Surrogate-model predictions

{"compound": "film of TiO(001) on LiI(110)", "method": "estimated r²SCAN+rVV10", "remark": "this method failed a lab check: work of separation", "ideal work of separation (W_sep) [J m⁻²]": 0.89}
{"compound": "film of TiAl(001) on LaTe(100)", "method": "estimated r²SCAN+rVV10", "ideal work of separation (W_sep) [J m⁻²]": 1.91}
{"compound": "film of NdMg2(111) on AlSb(110)", "method": "estimated r²SCAN+rVV10", "remark": "this method failed a lab check: work of separation", "ideal work of separation (W_sep) [J m⁻²]": 1.69}
{"compound": "film of RuAl(111) on MoC(11-20)", "method": "estimated r²SCAN+rVV10", "ideal work of separation (W_sep) [J m⁻²]": 4.59}
{"compound": "interface between Na(110) and Sc-terminated ScB2(11−21)", "method": "estimated r²SCAN+rVV10", "remark": "this method has passed no lab check, and failed one on pairs that react", "separation work [J m⁻²]": 0.78}
{"compound": "film of AlN(0001)A on KCl(100)", "method": "estimated r²SCAN+rVV10", "ideal work of separation (W_sep) [J m⁻²]": 0.65}
{"compound": "film of TaS2(0001) on YB6(111)", "method": "estimated r²SCAN+rVV10", "ideal work of separation (W_sep) [J m⁻²]": 1.17}
{"compound": "interface between Ni(001) and VB(111)", "method": "estimated r²SCAN+rVV10", "remark": "this method has passed no lab check, and failed one on pairs that react", "separation work [J m⁻²]": 4.86}